Surrogate-model predictions

| Compound | Functional | Remark | Work of separation [J/m²] |
|---|---|---|---|
| P42/m PdS(101) on F-43m CdTe(110) | ML-r2SCAN+rVV10 | - | 1.07 |
| Ni₃Sn₄(100) on ThO₂(111) | ML-r2SCAN+rVV10 | this method failed a lab check: work of separation | 1.26 |
| WN(10-10) on PtGe(101) | ML-r2SCAN+rVV10 | - | 1.11 |
| BaI₂(101) on CaSb₂O₆(10-11) | ML-r2SCAN+rVV10 | - | 0.67 |
| I4/mmm ZrH2(101) on P6/mmm YB2(10-11) | ML-r2SCAN+rVV10 | - | 2.32 |
| V₆Si₅(010) on K₂S₃(010) | ML-r2SCAN+rVV10 | this method failed a lab check: work of separation | 2.39 |
| PdGe(101) on Fe(110) | ML-r2SCAN+rVV10 | - | 3.65 |
| MgPd(110) on La₂Si₂O₇(011) | ML-r2SCAN+rVV10 | this method failed a lab check: work of separation | 1.03 |